a β-(Al$_{x}$In$_{1-x}$)$_{2}$O$_{3}$ (x = 0.75)/β-Al$_{1.25}$In$_{0.25}$Ga$_{0.5}$O$_{3}$ heterostructure grown on β-AlIn$_{0.25}$Ga$_{0.75}$O$_{3}$(001) was studied in an ML model of a dielectric-dependent hybrid+SOC (remark: this method failed a lab check), where its conduction band offset of the second layer with respect to the first layer equals -0.14 eV.

Within an ML model of a dielectric-dependent hybrid+SOC, a Ba$_{x}$Pb$_{1-x}$HfO$_{3}$ (x = 0.5)/CaSnO$_{3}$ heterostructure grown on PbSn$_{0.5}$Ti$_{0.5}$O$_{3}$(001) (remark: this method failed a lab check) is found to have a conduction band offset of the second layer with respect to the first layer of -0.55 eV.

a SrTiO$_{3}$/La$_{0.5}$Y$_{0.5}$Sc$_{0.5}$Lu$_{0.5}$O$_{3}$ heterostructure grown on SrTiO$_{3}$(001) was studied in an ML model of a dielectric-dependent hybrid+SOC (remark: this method failed a lab check), where its conduction band offset of the second layer with respect to the first layer equals 3.16 eV.

Within an ML model of a dielectric-dependent hybrid+SOC, a β-Al$_{1.25}$In$_{0.25}$Ga$_{0.5}$O$_{3}$/β-(Al$_{x}$In$_{1-x}$)$_{2}$O$_{3}$ (x = 0.75) heterostructure grown on β-Al$_{0.5}$Ga$_{1.5}$O$_{3}$(010) (remark: this method failed a lab check) is found to have a conduction band offset of the second layer with respect to the first layer of 0.03 eV.

Within an ML model of a dielectric-dependent hybrid+SOC, an AgNbO$_{3}$/LaSc$_{x}$In$_{1-x}$O$_{3}$ (x = 0.25) heterostructure grown on GdScO$_{3}$(001) (remark: this method failed a lab check) is found to have a conduction band offset of the second layer with respect to the first layer of 2.66 eV.

Within an ML model of a dielectric-dependent hybrid+SOC, a SrZrO$_{3}$/KTaO$_{3}$ heterostructure grown on Ba$_{0.5}$Pb$_{0.5}$TiO$_{3}$(001) (remark: this method failed a lab check) is found to have a conduction band offset of the second layer with respect to the first layer of -1.90 eV.

a SrZr$_{x}$Ti$_{1-x}$O$_{3}$ (x = 0.5)/SrHfO$_{3}$ heterostructure grown on Ba$_{0.5}$Sr$_{0.5}$TiO$_{3}$(001) was studied in an ML model of a dielectric-dependent hybrid+SOC (remark: this method failed a lab check), where its conduction band offset of the second layer with respect to the first layer equals 1.46 eV.

a β-Al$_{0.75}$In$_{0.5}$Ga$_{0.75}$O$_{3}$/β-Ga$_{2}$O$_{3}$ heterostructure grown on β-Al$_{0.75}$Ga$_{1.25}$O$_{3}$($\bar{2}$01) was studied in an ML model of a dielectric-dependent hybrid+SOC (remark: this method failed a lab check), where its conduction band offset of the second layer with respect to the first layer equals -0.12 eV.

a Ba$_{x}$Pb$_{1-x}$HfO$_{3}$ (x = 0.5)/Sr$_{x}$Pb$_{1-x}$SnO$_{3}$ (x = 0.5) heterostructure grown on KNbO$_{3}$(001) was studied in an ML model of a dielectric-dependent hybrid+SOC (remark: this method failed a lab check), where its conduction band offset of the second layer with respect to the first layer equals -0.58 eV.

BaTiO3/Ba0.5Sr0.5TiO3 on SrTiO3(001) was studied in an ML model of a dielectric-dependent hybrid+SOC (remark: this method failed a lab check), where its conduction band offset of the second layer with respect to the first layer equals 0.02 eV.

Within an ML model of a dielectric-dependent hybrid+SOC, a β-Al$_{0.25}$In$_{0.5}$Ga$_{1.25}$O$_{3}$/β-Al$_{1.25}$In$_{0.25}$Ga$_{0.5}$O$_{3}$ heterostructure grown on β-Al$_{0.25}$In$_{0.25}$Ga$_{1.5}$O$_{3}$(001) (remark: this method failed a lab check) is found to have a conduction band offset of the second layer with respect to the first layer of 0.78 eV.

Within an ML model of a dielectric-dependent hybrid+SOC, β-Al1.5Ga0.5O3/β-Ga2O3 on β-Al0.5In0.25Ga1.25O3(010) (remark: this method failed a lab check) is found to have a conduction band offset of the second layer with respect to the first layer of -1.44 eV.

β-Al0.5Ga1.5O3/β-Al1.5In0.5O3 on β-Al1.5In0.5O3(001) was studied in an ML model of a dielectric-dependent hybrid+SOC (remark: this method failed a lab check), where its conduction band offset of the second layer with respect to the first layer equals 0.42 eV.

Within an ML model of a dielectric-dependent hybrid+SOC, a β-Ga$_{2}$O$_{3}$/β-Al$_{1.25}$In$_{0.5}$Ga$_{0.25}$O$_{3}$ heterostructure grown on β-Al$_{0.25}$Ga$_{1.75}$O$_{3}$(001) (remark: this method failed a lab check) is found to have a conduction band offset of the second layer with respect to the first layer of 0.42 eV.

Within an ML model of a dielectric-dependent hybrid+SOC, a BaTiO$_{3}$/SrHf$_{x}$Sn$_{1-x}$O$_{3}$ (x = 0.25) heterostructure grown on SrTiO$_{3}$(001) (remark: this method failed a lab check) is found to have a conduction band offset of the second layer with respect to the first layer of 1.48 eV.

Within an ML model of a dielectric-dependent hybrid+SOC, a β-Ga$_{2}$O$_{3}$/β-AlIn$_{x}$Ga$_{1-x}$O$_{3}$ (x = 0.25) heterostructure grown on β-Al$_{0.5}$Ga$_{1.5}$O$_{3}$(010) (remark: this method failed a lab check) is found to have a conduction band offset of the second layer with respect to the first layer of 0.61 eV.

Within an ML model of a dielectric-dependent hybrid+SOC, a K$_{0.5}$Na$_{0.5}$Ta$_{0.5}$Nb$_{0.5}$O$_{3}$/LaAl$_{x}$Lu$_{1-x}$O$_{3}$ (x = 0.5) heterostructure grown on Sr$_{0.5}$Ca$_{0.5}$SnO$_{3}$(001) (remark: this method failed a lab check) is found to have a conduction band offset of the second layer with respect to the first layer of 3.32 eV.

a SrSnO$_{3}$/SrHf$_{x}$Sn$_{1-x}$O$_{3}$ (x = 0.25) heterostructure grown on SrTiO$_{3}$(001) was studied in an ML model of a dielectric-dependent hybrid+SOC (remark: this method failed a lab check), where its conduction band offset of the second layer with respect to the first layer equals 1.04 eV.

a β-AlGaO$_{3}$/β-Al$_{1.5}$In$_{0.25}$Ga$_{0.25}$O$_{3}$ heterostructure grown on β-Al$_{0.5}$Ga$_{1.5}$O$_{3}$(001) was studied in an ML model of a dielectric-dependent hybrid+SOC (remark: this method failed a lab check), where its conduction band offset of the second layer with respect to the first layer equals -0.06 eV.

Within an ML model of a dielectric-dependent hybrid+SOC, BiScO3/PbZr0.5Sn0.5O3 on PbSnO3(001) (remark: this method failed a lab check) is found to have a conduction band offset of the second layer with respect to the first layer of 0.05 eV.

an AgTaO$_{3}$/PbTiO$_{3}$ heterostructure grown on PbSnO$_{3}$(001) was studied in an ML model of a dielectric-dependent hybrid+SOC (remark: this method failed a lab check), where its conduction band offset of the second layer with respect to the first layer equals -0.40 eV.

Within an ML model of a dielectric-dependent hybrid+SOC, a Ba$_{0.5}$Pb$_{0.5}$Ti$_{0.75}$Ge$_{0.25}$O$_{3}$/PbHf$_{x}$Ge$_{1-x}$O$_{3}$ (x = 0.5) heterostructure grown on SrTiO$_{3}$(001) (remark: this method failed a lab check) is found to have a conduction band offset of the second layer with respect to the first layer of 0.45 eV.

a β-Sc$_{2}$O$_{3}$/β-Al$_{0.75}$In$_{0.5}$Ga$_{0.75}$O$_{3}$ heterostructure grown on β-Al$_{0.5}$In$_{0.5}$GaO$_{3}$(010) was studied in an ML model of a dielectric-dependent hybrid+SOC (remark: this method failed a lab check), where its conduction band offset of the second layer with respect to the first layer equals -1.34 eV.

a Ca$_{x}$Pb$_{1-x}$GeO$_{3}$ (x = 0.5)/SrHfO$_{3}$ heterostructure grown on LaAl$_{0.25}$In$_{0.75}$O$_{3}$(001) was studied in an ML model of a dielectric-dependent hybrid+SOC (remark: this method failed a lab check), where its conduction band offset of the second layer with respect to the first layer equals 3.54 eV.

a LaAlO$_{3}$/BiScO$_{3}$ heterostructure grown on LaGaO$_{3}$(001) was studied in an ML model of a dielectric-dependent hybrid+SOC (remark: this method failed a lab check), where its conduction band offset of the second layer with respect to the first layer equals -0.94 eV.

a SrHf$_{x}$Ti$_{1-x}$O$_{3}$ (x = 0.75)/Sr$_{x}$Pb$_{1-x}$ZrO$_{3}$ (x = 0.5) heterostructure grown on LaInO$_{3}$(001) was studied in an ML model of a dielectric-dependent hybrid+SOC (remark: this method failed a lab check), where its conduction band offset of the second layer with respect to the first layer equals 0.56 eV.

a SrZr$_{x}$Ge$_{1-x}$O$_{3}$ (x = 0.25)/KTa$_{x}$Nb$_{1-x}$O$_{3}$ (x = 0.5) heterostructure grown on LaAl$_{0.5}$In$_{0.5}$O$_{3}$(001) was studied in an ML model of a dielectric-dependent hybrid+SOC (remark: this method failed a lab check), where its conduction band offset of the second layer with respect to the first layer equals -1.31 eV.

Within an ML model of a dielectric-dependent hybrid+SOC, a SrZrO$_{3}$/YScSe$_{3}$ heterostructure grown on NdGaO$_{3}$(001) (remark: this method failed a lab check) is found to have a conduction band offset of the second layer with respect to the first layer of -0.65 eV.

Within an ML model of a dielectric-dependent hybrid+SOC, a β-(In$_{x}$Ga$_{1-x}$)$_{2}$O$_{3}$ (x = 0.125)/β-AlIn$_{x}$Ga$_{1-x}$O$_{3}$ (x = 0.25) heterostructure grown on β-Ga$_{2}$O$_{3}$(001) (remark: this method failed a lab check) is found to have a conduction band offset of the second layer with respect to the first layer of 0.69 eV.

Within an ML model of a dielectric-dependent hybrid+SOC, a SrSn$_{x}$Ti$_{1-x}$O$_{3}$ (x = 0.25)/NaSbO$_{3}$ heterostructure grown on GdScO$_{3}$(001) (remark: this method failed a lab check) is found to have a conduction band offset of the second layer with respect to the first layer of -1.45 eV.

CaSn0.25Ti0.75O3/SrHfO3 on GdScO3(001) was studied in an ML model of a dielectric-dependent hybrid+SOC (remark: this method failed a lab check), where its conduction band offset of the second layer with respect to the first layer equals 1.98 eV.

a β-Al$_{0.5}$In$_{0.25}$Ga$_{1.25}$O$_{3}$/β-Al$_{x}$In$_{1-x}$GaO$_{3}$ (x = 0.75) heterostructure grown on β-Al$_{1.25}$Ga$_{0.75}$O$_{3}$($\bar{2}$01) was studied in an ML model of a dielectric-dependent hybrid+SOC (remark: this method failed a lab check), where its conduction band offset of the second layer with respect to the first layer equals 0.28 eV.